Properties predicted by machine learning.

With ML-r2SCAN+rVV10, we obtain for VZr2O4 in C2/m a largest principal value of ω_p of 3.1 eV.

Calculations on Be2Sb2O5 in Cc with ML-DD-r2SCANH yield an offset of the lowest direct gap above the band gap computed with DD-r²SCANH of 0.15 eV.

Calculations on WNi2FeC in P4/mmm with ML-r²SCAN yield a net spin moment of 0.00 μ_B/atom.

Calculations on TiN(001) on HfO2(110) (polar orthorhombic hafnia structure) with ML-r2SCAN+rVV10 (remark: this method failed a lab check) yield a contact angle of 94 °.

Calculations on CdPoRuBr3Cl6 in I4/mcm with ML-r2SCAN+rVV10 yield a F_vib(1000 K) of -459 meV atom⁻¹.

Calculations on Au2SrF8 in I422 with ML-r²SCAN yield a Debye-averaged speed of sound of 1.7 km s⁻¹.

With ML-r2SCAN shifted to the HSE06 gap, we obtain for Tl2Ag3(AsO4)3 in C2/c a birefringence Δn at long wavelengths of 0.04.

Calculations on CaPd5As3 in Cmcm with ML-r²SCAN yield a sound velocity v_T (shear mode) of 1.8 km s⁻¹.